Calculated results with some random noise added

Q: What does approximate r2SCAN give for migration of interstitial aluminum in BAs in F-43m (zinc-blende, charge +1) (remark: In r2SCAN a form with the displaced host atom further from the guest, or the host further rearranged, lies up to 0.7 eV below the lowest compact form)?
A: The migration enthalpy (in all three dimensions) is 0.91 eV.